SrSiTeO6 [P-31c]
functional: ML-r2SCAN
remark: without LO-TO splitting
highest zone-center phonon frequency: 797 cm-1

Nb2O5 [Pnma]
functional: ML-r2SCAN+U
remark: without LO-TO splitting
highest zone-center phonon frequency: 975 cm-1

C8H14O12Zn [P-1, no. 2]
functional: ML-HSE06
remark: without LO-TO splitting
highest zone-center phonon frequency: 3528 cm-1

InLaTe3 [P21/m, no. 11]
functional: ML-r2SCAN+rVV10
remark: without LO-TO splitting
highest zone-center phonon frequency: 188 cm-1

P5Y6 [C2/m, no. 12]
functional: ML-r2SCAN+rVV10
remark: without LO-TO splitting
highest zone-center phonon frequency: 307 cm-1

titanium disulfide (TiS2) [Fd-3m, no. 227]
functional: ML-r2SCAN
remark: without LO-TO splitting
highest zone-center phonon frequency: 384 cm-1

Cl7FeK2Mn [Cm, no. 8]
functional: ML-r2SCAN+U+rVV10
remark: without LO-TO splitting
highest zone-center phonon frequency: 334 cm-1

Cl18K3Rb3Sb4 [Pc, no. 7]
functional: ML-r2SCAN+rVV10
remark: without LO-TO splitting
highest zone-center phonon frequency: 315 cm-1

AuCFeY2 [P4/mmm, no. 123]
functional: ML-r2SCAN
remark: without LO-TO splitting
highest zone-center phonon frequency: 554 cm-1

Ir2S31Y14Zn7 [Fd-3m, no. 227]
functional: ML-r2SCANh
remark: without LO-TO splitting
highest zone-center phonon frequency: 376 cm-1

Ag6Ba9Mn2Pd6Zn7 [P-6, no. 174]
functional: ML-r2SCAN
remark: without LO-TO splitting
highest zone-center phonon frequency: 187 cm-1

InMnZr2 [Pmma, no. 51]
functional: ML-r2SCAN
remark: without LO-TO splitting
highest zone-center phonon frequency: 227 cm-1

AuCoCrFe4Te8 [P-1, no. 2]
functional: ML-r2SCAN
remark: without LO-TO splitting
highest zone-center phonon frequency: 240 cm-1

neodymium iodate (Nd(IO3)3) [Cc, no. 9]
functional: ML-r2SCAN
remark: without LO-TO splitting
highest zone-center phonon frequency: 835 cm-1

BaAuSbSe3 [P21/m]
functional: ML-r2SCAN+rVV10
remark: without LO-TO splitting
highest zone-center phonon frequency: 177 cm-1

Lu3PuNiBi6O18 [Cc]
functional: ML-r2SCAN+U
remark: without LO-TO splitting
highest zone-center phonon frequency: 680 cm-1

GaKO12V4 [C2/m, no. 12]
functional: ML-r2SCAN
remark: without LO-TO splitting
highest zone-center phonon frequency: 1052 cm-1

LaZr12Ga2N6 [P3m1]
functional: ML-r2SCAN+rVV10
remark: without LO-TO splitting
highest zone-center phonon frequency: 549 cm-1

Tm2Ga2Cu2Se3S4 [P1]
functional: ML-r2SCAN
remark: without LO-TO splitting
highest zone-center phonon frequency: 350 cm-1

Ag2Sn2Te3 [R-3m, no. 166]
functional: ML-r2SCAN+rVV10
remark: without LO-TO splitting
highest zone-center phonon frequency: 141 cm-1

BiGdIn2O8 [Pm, no. 6]
functional: ML-r2SCAN
remark: without LO-TO splitting
highest zone-center phonon frequency: 760 cm-1

titanium nitride bromide (TiNBr) [Pmmn, no. 59]
functional: ML-r2SCAN+rVV10
remark: without LO-TO splitting
highest zone-center phonon frequency: 663 cm-1

ZnGa2SiN4 [Pmn21]
functional: ML-r2SCAN
remark: without LO-TO splitting
highest zone-center phonon frequency: 840 cm-1

AgCs3O8P2 [C2/m, no. 12]
functional: ML-r2SCAN
remark: without LO-TO splitting
highest zone-center phonon frequency: 1127 cm-1